Properties predicted by machine learning (not first-principles results)

GeIn4 [I4/m]
functional: ML-DFT (r2SCAN)
Drude plasma energy ħΩ_p: 8.97 eV

In0.6875Ga0.3125As0.4375P0.5625/InAlAs (In content 25%) heterojunction, strained to InP (001)
functional: ML-HSE06 + spin-orbit coupling
remark: this method failed a lab check
valence-band edge of In0.6875Ga0.3125As0.4375P0.5625 above that of In0.25Al0.75As: 0.12 eV